Q: What does ML-DFT-r2SCAN give for Y3Al4GaPdPt (P-3m1)?
A: The formation energy from the elements is -0.89 eV atom⁻¹.

Task: estimate the ML-DFT-r2SCAN result for a-Co$_{0.7}$Si$_{0.13}$N$_{0.11}$P$_{0.06}$ (remark: a learned potential made the glass).
Answer: mass density ρ$_{m}$ 7.59 g/cm3

Q: What does ML-r2SCAN+rVV10 give for PtLiNaI$_{2}$Br$_{4}$ (No. 160)?
A: The formation energy from the elements is -0.91 eV atom⁻¹.

Task: estimate the ML-DFT-r2SCAN result for InZrRh$_{2}$ (No. 139).
Answer: estimated E$_{g}$ 0.00 eV